Estimates for ideal, clean interfaces

crystal  method  remark  result
P42/mnm Ti2N(110) on Fm-3m SrF2(111)  ML-predicted r²SCAN+rVV10  this method failed a lab check: work of separation  separation work 1.1 J/m²
film of R-3m MgAl2Se4(0001) on Pm-3m SrTiO3(100)  ML-predicted r²SCAN+rVV10  -  separation work 0.3 J/m²
P63/mmc ScTe(10-13) on Im-3m Mo(110)  ML-predicted r²SCAN+rVV10  -  separation work 2.7 J/m²
interface between Sb(0001) and IrSi(011)  ML-predicted r²SCAN+rVV10  this method has passed no lab check, and failed one on pairs that react  ideal work of separation (W_sep) 1 J/m²
P-3m1 Ce2N2Se(01-11) on Fm-3m LiH(100)  ML-predicted r²SCAN+rVV10  -  separation work 0.6 J/m²
film of P6422 TaSi2(0001) on P42/mnm MoO2(101)  ML-predicted r²SCAN+rVV10  -  separation work 2.9 J/m²
film of Cmcm BaPd(010) on I41/a CaZnF4(112)  ML-predicted r²SCAN+rVV10  this method failed a lab check: work of separation  separation work 0.9 J/m²
film of P-6m2 WN(0001) on Pm-3m Ni3Si(100)  ML-predicted r²SCAN+rVV10  -  separation work 6.4 J/m²
film of Pmmn RuB2(110) on Fm-3m HfC(100)  ML-predicted r²SCAN+rVV10  -  separation work 3.2 J/m²
film of P-6m2 TaN(11-20) on P63/mcm Nb5N6(0001)  ML-predicted r²SCAN+rVV10  -  separation work 2.6 J/m²
Pm-3m PdCu3(100) on Pbca PdSe2(001)  ML-predicted r²SCAN+rVV10  this method failed a lab check: work of separation  separation work 1.6 J/m²
film of P-6m2 TaN(11-20) on P-3m1 Ba5Ta4O15(0001)  ML-predicted r²SCAN+rVV10  this method failed a lab check: work of separation  separation work 2 J/m²
film of I4/mmm Ca4P2O(001) on Fm-3m PbSe(111)  ML-predicted r²SCAN+rVV10  -  separation work 0.9 J/m²
film of F-43m ScNiSb(110) on R-3m CuAlO2(01-12)  ML-predicted r²SCAN+rVV10  -  separation work 1.6 J/m²
P41212 Ti5Si4(001) on Fm-3m HfC(100)  ML-predicted r²SCAN+rVV10  -  separation work 3.1 J/m²
Pnma Pt2Ge3(100) on Immm K2PtS2(011)  ML-predicted r²SCAN+rVV10  this method failed a lab check: work of separation  separation work 0.9 J/m²
Pm-3m Pd3Sn(111) on Cmc21 Zn2PN3(100)  ML-predicted r²SCAN+rVV10  this method failed a lab check: work of separation  separation work 1.4 J/m²
film of P4/nmm PbClF(001) on P4/nmm AgLaOS(102)  ML-predicted r²SCAN+rVV10  -  separation work 0.7 J/m²
Fm-3m ThN(111) on P63mc InN(0001)A  ML-predicted r²SCAN+rVV10  this method failed a lab check: work of separation  separation work 3.8 J/m²
interface between Hf(0001) and CaMoO4(001)  ML-predicted r²SCAN+rVV10  this method failed a lab check: a work of adhesion's change between two substrates  ideal work of separation (W_sep) 2.9 J/m²
film of Fm-3m ScSb(100) on Ima2 Sr2In2O5(100)  ML-predicted r²SCAN+rVV10  this method failed a lab check: work of separation  separation work 1.8 J/m²
Fm-3m Ag(111) on F-43m CuCl(111)A  ML-predicted r²SCAN+rVV10  this method failed a lab check: work of separation  separation work 0.5 J/m²
film of P-3m1 Er2O2Se(0001) on I4/m Ga2Te5(121)  ML-predicted r²SCAN+rVV10  -  separation work 0.5 J/m²
C2/m As2Te3(001) on P21/m HfSe3(101)  ML-predicted r²SCAN+rVV10  -  separation work 0.3 J/m²
film of Fm-3m ScS(100) on P63/mmc LiO(0001)  ML-predicted r²SCAN+rVV10  this method failed a lab check: work of separation  separation work 0.8 J/m²
film of P-6m2 NbN(10-10) on Pnnm In4Se3(010)  ML-predicted r²SCAN+rVV10  this method failed a lab check: work of separation  separation work 0.4 J/m²
film of P4/mbm V3B2(100) on Pnma CuSbS2(001)  ML-predicted r²SCAN+rVV10  this method failed a lab check: work of separation  separation work 3.3 J/m²
P4/mmm NbIr(110) on Pnma CaZrO3(100)  ML-predicted r²SCAN+rVV10  this method failed a lab check: work of separation  separation work 2.1 J/m²
film of P4/mbm Mo3B2(100) on C2/m CoGe(001)  ML-predicted r²SCAN+rVV10  -  separation work 5.2 J/m²
film of Fm-3m NdS(100) on Fm-3m ScSb(100)  ML-predicted r²SCAN+rVV10  -  separation work 1.4 J/m²
film of Fm-3m CoSi2(110) on P6/mmm LaCu2(0001)  ML-predicted r²SCAN+rVV10  -  separation work 2.9 J/m²
film of R-3m Sb(0001) on R-3m NaLuS2(0001)  ML-predicted r²SCAN+rVV10  this method failed a lab check: work of separation  separation work 0.3 J/m²